C$_7$H$_7$N$_5$ (P2$_1$/c), O$_\text{H}$ center, in the growth that favours it most by ML-r²SCAN with HSE06 band edges (remark: further charges may be stable) -> defect formation energy at mid-gap 1.65 eV
MnH2P2O7 (#14), at T = 300 K by ML-r²SCAN+U -> isotope-pure lattice thermal conductivity (LTC) 2.40 W/(m K)
C$_{14}$H$_{28}$Co$_3$N$_6$O$_{20}$P$_4$ (P$\bar{1}$), paired N-on-O and O-on-N antisites, charge: 0 by ML-r²SCAN+rVV10 -> formation energy of a close antisite pair 0.77 eV
Ga$_6$ThTe$_8$ (P6$_3$/mmc) by ML-r²SCAN+rVV10 -> ΔE$_f$ -0.54 eV atom⁻¹
cubic MnS (100)/tetragonal Zn$_3$P$_2$ (001) junction by ML-r²SCAN+rVV10 with HSE06 band edges -> valence band discontinuity ΔE$_v$ (positive if higher in MnS) -1.40 eV
amorphous Al77N23 at 2.246 g/cm³ by ML-r²SCAN+rVV10 (remark: a learned potential made the glass) -> elastic modulus (E) 126 GPa
crystalline Ta$_3$WC$_4$ on an a-ZrO$_2$ substrate, interfacial oxygen 4.5 nm⁻² by ML-r2SCAN meta-GGA (remark: a learned potential made the glass) -> unrelaxed interfacial separation energy per unit area 4.02 J m⁻²
Rb2GdScO4 (P-3m1) by ML-r2SCAN meta-GGA -> CBM effective mass 0.77 m₀